Values estimated by a neural network for known or invented materials (not simulated directly):

KPF4 in No. 14 | ML-r2SCAN+rVV10 | hole mass: 7.1 m_e
cubic Mg3NF3(100) on tetragonal CuInSe2(110) | ML-r2SCAN+rVV10 with HSE06 band edges | valence offset (film less substrate): -2.00 eV
amorphous As50Ge28Zn22 oxide | ML-r2SCAN+rVV10 (remark: a learned potential made the glass) | Young's modulus: 53 GPa
La7ScNi16Ge8 in P4/mmm | ML-r2SCAN meta-GGA | bulk modulus: 101 GPa
BeGe2P2 in I41/amd, (116) surface | an ML model of the study of adsorption in HSE06 (starting from r2SCAN's structures) | adsorption energy of S by HSE06: -0.55 eV
L-Mg2NF(001) on tetragonal Ca4As2O(001) | ML-r2SCAN+rVV10 with HSE06 band edges | valence offset (film less substrate): -1.33 eV
FeRh3 in No. 221, rhodium vacancy hopping, path: the easiest | ML-r2SCAN on a learned potential's paths | migration barrier: 1.52 eV
La3Pd2Rh4 in C2/m | ML-r2SCAN meta-GGA | bulk modulus: 113 GPa
ZnAs2 in No. 139, As–Zn antisite pair, charge: 0 | ML-r2SCAN meta-GGA | energy to exchange two nearby atoms: 1.39 eV
SiTeSe in No. 15 | ML-r2SCAN+rVV10 (remark: without LO-TO splitting) | top optical phonon: 472 cm-1
Fm-3m Au(111) on R-3m KNdTe2(10-14), fit 2 | ML-r2SCAN+rVV10 (remark: this method failed a lab check) | work of separation: 0.94 J/m²
VNi4Zn2Sn in P4/mmm | ML-r2SCAN meta-GGA | shear modulus: 51 GPa
CaBi2/Si(111) stack | ML-r2SCAN meta-GGA | interface energy: 0.26 J/m²
Hf2SnC in No. 194 | ML-r2SCAN meta-GGA | phonon-limited resistivity at 300 K: 14.9 μΩ cm
InNb3O9 in No. 65 | ML-r2SCANh | energy of formation: -2.63 eV/atom
Ba7Mg8Ga4FeB2 in No. 127, neutral iron vacancy defect, Fe-rich | ML-r2SCAN meta-GGA | defect formation energy: 0.30 eV
Au(111)–Ca-terminated orthorhombic perovskite-type CaSnO3(010) interface | ML-r2SCAN+rVV10 with HSE06 band edges | electron barrier: 1.62 eV
GaVB2 in No. 20 | ML-r2SCAN meta-GGA | energy of formation: -0.43 eV/atom
RhPdTe3 in P63mc | ML-r2SCAN+rVV10 | energy of formation: -0.35 eV/atom
Ni5In3 in No. 15 | ML-r2SCAN meta-GGA | plasma frequency: 3.58 eV
a-La2O3-ZnO-Bi2O3 (molar ratio 71.7:23:5.3) | ML-r2SCAN+rVV10 (remark: a learned potential made the glass) | formation energy: -3.28 eV/atom
Sr4NiO5 in No. 59 | ML-r2SCAN+U | mean electron mass: 4.0 m_e
Ba2Li3CaAs3 in No. 62 | ML-r2SCAN+rVV10 | bulk modulus: 40.7 GPa
InGaN (18.75% In)/InAlN (18.75% In) heterojunction grown on GaN(0001) | ML-HSE06 + SOC (remark: this method failed a lab check) | hole barrier from the first layer into the second: 0.51 eV